Surrogate-model predictions

According to surrogate r2SCAN+rVV10, La(001) on Ti-ended Ti3SiC2(0001) (312 MAX structure) (remark: this method has passed no lab check, and failed one on pairs that react) has a work of separation (WoS) of 2.43 J m-2.